{"compound": "monolayer ZrNCl on Pt(110)", "method": "ML-r2SCAN+rVV10", "unrelaxed separation energy per unit area [J/m²]": 0.55}
{"compound": "ZrSe3 monolayer/NbS2", "method": "ML-r2SCAN+rVV10", "unrelaxed separation energy per unit area [J/m²]": 0.33}
{"compound": "MoS2 monolayer/VN(100)", "method": "ML-r2SCAN+rVV10", "unrelaxed separation energy per unit area [J/m²]": 0.68}
{"compound": "WS2 monolayer/VTe2", "method": "ML-r2SCAN+rVV10", "unrelaxed separation energy per unit area [J/m²]": 0.29}
{"compound": "BiOCl monolayer/PdBi2", "method": "ML-r2SCAN+rVV10", "unrelaxed separation energy per unit area [J/m²]": 0.27}
{"compound": "HfS2 monolayer/Nb(100)", "method": "ML-r2SCAN+rVV10", "unrelaxed separation energy per unit area [J/m²]": 2.96}
{"compound": "GaTe monolayer/Pd(100)", "method": "ML-r2SCAN+rVV10", "unrelaxed separation energy per unit area [J/m²]": 1.57}
{"compound": "GaTe monolayer/Ru(11-20)", "method": "ML-r2SCAN+rVV10", "unrelaxed separation energy per unit area [J/m²]": 2.28}
{"compound": "monolayer PbI2 on PdTe2", "method": "ML-r2SCAN+rVV10", "unrelaxed separation energy per unit area [J/m²]": 0.20}
{"compound": "HfSe2 monolayer/TaN(110)", "method": "ML-r2SCAN+rVV10", "unrelaxed separation energy per unit area [J/m²]": 1.58}
{"compound": "ZrSe2 monolayer/ZrSiTe", "method": "ML-r2SCAN+rVV10", "unrelaxed separation energy per unit area [J/m²]": 0.27}
{"compound": "BiOI monolayer/CuZn(110)", "method": "ML-r2SCAN+rVV10", "unrelaxed separation energy per unit area [J/m²]": 0.34}